Machine-learning estimates, not calculations

We ran ML-estimated hybrid DFT (HSE06) on Ge_B-Ge_B in hexagonal BN (remark: shallow levels aren't counted) and found that its (0/2−) thermodynamic transition level below the conduction band edge is 1.25 eV.

When Al_Ga-Ti_Ga in zinc-blende GaAs [#216] is calculated with ML-predicted hybrid DFT (HSE06) (remark: shallow levels aren't counted), the (+/0) thermodynamic transition level below the conduction band edge is 0.69 eV.

When Lu_Hf-N_O in HfO2 [#29] is calculated with estimated hybrid DFT (HSE06) (remark: shallow levels aren't counted), the (−/2−) thermodynamic transition level below the conduction band edge is 3.88 eV.

We ran ML-hybrid DFT (HSE06) on V_Cd-N_i in zinc-blende CdTe (remark: shallow levels aren't counted) and found that its (2+/+) thermodynamic transition level below the conduction band edge is 1.49 eV.

When Cd_Al-Cl_O in rhombohedral LaAlO3 [#167] is calculated with surrogate hybrid DFT (HSE06) (remark: shallow levels aren't counted), the (2+/+) thermodynamic transition level below the conduction band edge is 4.98 eV.

We ran ML-estimated hybrid DFT (HSE06) on Fe_Ga-N_i in InGaZnO4 [#10] (ordered alloy structure) (remark: shallow levels aren't counted) and found that its (+/0) thermodynamic transition level below the conduction band edge is 1.47 eV.

We ran ML-estimated hybrid DFT (HSE06) on Fe_Ga-La_Ga in wurtzite GaN [#186] (remark: shallow levels aren't counted) and found that its (0/−) thermodynamic transition level below the conduction band edge is 0.5 eV.

When Cu_Ge-I_O in α-quartz GeO2 [#152] is calculated with ML-hybrid DFT (HSE06) (remark: shallow levels aren't counted), the (3+/2+) thermodynamic transition level below the conduction band edge is 4.82 eV.

We ran ML-estimated hybrid DFT (HSE06) on S_O-S_O in bixbyite Y2O3 (remark: shallow levels aren't counted) and found that its (2+/0) thermodynamic transition level below the conduction band edge is 3.32 eV.

When N on O's site next to interstitial O in beta-Ga2O3 [C2/m] is calculated with estimated hybrid DFT (HSE06) (remark: shallow levels aren't counted), the (+/0) thermodynamic transition level below the conduction band edge is 1.96 eV.

When O on N's site next to Zr on Al's site in wurtzite AlN [P63mc] is calculated with ML-hybrid DFT (HSE06) (remark: shallow levels aren't counted), the (0/−) thermodynamic transition level below the conduction band edge is 0.77 eV.

We ran surrogate hybrid DFT (HSE06) on Sb_Si-Se_Ge in zinc-blende SiGe [#216] (ordered alloy structure) (remark: shallow levels aren't counted) and found that its (+/0) thermodynamic transition level below the conduction band edge is 0.12 eV.

When In_C-Si_C in cubic diamond (C) is calculated with ML-predicted hybrid DFT (HSE06) (remark: shallow levels aren't counted), the (+/0) thermodynamic transition level below the conduction band edge is 3.06 eV.

We ran ML-estimated hybrid DFT (HSE06) on Na_Ce-V_O in ceria (CeO2) (remark: shallow levels aren't counted) and found that its (+/−) thermodynamic transition level below the conduction band edge is 2.42 eV.

We ran ML-estimated hybrid DFT (HSE06) on Ga_W-O_S in tungstenite (WS2) [#194] (remark: shallow levels aren't counted) and found that its (−/2−) thermodynamic transition level below the conduction band edge is 0.92 eV.

We ran surrogate hybrid DFT (HSE06) on As_O-Si_Sn in rutile SnO2 [#136] (remark: shallow levels aren't counted) and found that its (+/0) thermodynamic transition level below the conduction band edge is 0.74 eV.

We ran surrogate hybrid DFT (HSE06) on Re_Al-H_i in zinc-blende AlAs [#216] (remark: shallow levels aren't counted) and found that its (2+/+) thermodynamic transition level below the conduction band edge is 2.08 eV.

When Al_Si-S_N in sinoite (Si2N2O) is calculated with ML-hybrid DFT (HSE06) (remark: shallow levels aren't counted), the (+/0) thermodynamic transition level below the conduction band edge is 6.47 eV.

When C_O-O_i in baddeleyite (ZrO2) is calculated with ML-hybrid DFT (HSE06) (remark: shallow levels aren't counted), the (0/2−) thermodynamic transition level below the conduction band edge is 1.48 eV.

We ran ML-predicted hybrid DFT (HSE06) on C_O-Na_Mg in periclase (MgO) (remark: shallow levels aren't counted) and found that its (2+/+) thermodynamic transition level below the conduction band edge is 4.42 eV.

When Al_Ti-Ca_Ti in rutile TiO2 [#136] is calculated with surrogate hybrid DFT (HSE06) (remark: shallow levels aren't counted), the (−/3−) thermodynamic transition level below the conduction band edge is 2.59 eV.

We ran ML-predicted hybrid DFT (HSE06) on S_O-Y_Zr in HfZrO4 [#7] (ordered alloy structure) (remark: shallow levels aren't counted) and found that its (−/3−) thermodynamic transition level below the conduction band edge is 0.04 eV.

We ran ML-predicted hybrid DFT (HSE06) on Sb_Al-Y_Al in alpha-Al2O3 (remark: shallow levels aren't counted) and found that its (2+/0) thermodynamic transition level below the conduction band edge is 3.54 eV.

We ran ML-predicted hybrid DFT (HSE06) on Hf_Si-C_i in α-quartz SiO2 [#154] (remark: shallow levels aren't counted) and found that its (2+/+) thermodynamic transition level below the conduction band edge is 5.69 eV.

We ran ML-hybrid DFT (HSE06) on Al_Si-V_Si in zircon-type HfSiO4 (remark: shallow levels aren't counted) and found that its (2−/5−) thermodynamic transition level below the conduction band edge is 3.84 eV.

When Cl_i-Mn_i in zinc-blende GaSb is calculated with surrogate hybrid DFT (HSE06) (remark: shallow levels aren't counted), the (+/0) thermodynamic transition level below the conduction band edge is 0.45 eV.

When Ga_C-N_i in zinc-blende SiC is calculated with ML-hybrid DFT (HSE06) (remark: shallow levels aren't counted), the (+/0) thermodynamic transition level below the conduction band edge is 1.19 eV.

When a vacancy of In next to interstitial Cr in bixbyite In2O3 [Ia-3] is calculated with estimated hybrid DFT (HSE06) (remark: shallow levels aren't counted), the (3+/+) thermodynamic transition level below the conduction band edge is 1.94 eV.

When Sb_Si-Cr_i in diamond cubic Si [#227] is calculated with surrogate hybrid DFT (HSE06) (remark: shallow levels aren't counted), the (2+/+) thermodynamic transition level below the conduction band edge is 0.44 eV.

We ran ML-estimated hybrid DFT (HSE06) on V_O-Cu_i in wurtzite ZnO [#186] (remark: shallow levels aren't counted) and found that its (4+/3+) thermodynamic transition level below the conduction band edge is 2.47 eV.